Estimates, from a fitted model

Columns: ML-estimated elastic constant C44 [GPa]; ML-estimated formation enthalpy [eV/at.]; ML-estimated characteristic Debye temperature [K]
LiPrTa4O12: 69 -3.18 407
Al₀.₂₅Zn₀.₇₅: 32.1 -0.06 335
Si₃P₅: 69 -0.24 556
Yb₅Se₃: 29.2 -1.70 201
LiCaF3: 45.2 -3.82 548
Fe₂.₉₂₅Ca₀.₀₇₇Sr₀.₀₀₄₁Mg₀.₀₆₉Al₁.₉Si₃O₁₂ (Ia3̄d): 92 -2.76 714
Sr₃CuTa₂O₉: 58 -3.02 385
Sr₃Y₄O₉: 52 -3.60 439
Cs₂NaBiI₆: 7.0 -1.14 113
K₃RhF₆: 14.8 -2.61 295
Ir0.49Ru0.51: 206 -0.04 456
Rb6Pd3PbClBr19: 8.8 -1.13 127
Rb₂Mg₃F₈: 30.5 -3.63 425
Fe₀.₇₉Mn₀.₂₁: 128 0.01 435
NbV₂: 37.5 -0.09 319
Zr0.99Si0.01W2O8: 28.0 -2.61 325
LuVS₄: 21.9 -1.37 249
MnPb₃: 17.5 0.04 127
CoRh3: 158 0.01 451
MnIrPd: 135 -0.24 337
CuBr₄: 5.9 -0.29 129
Er4ZrTe3Se8S6: 13.1 -1.23 207
LiC₃: 17.0 0.05 570
Zn₃Cr₂Ge₃O₁₂: 72 -2.07 541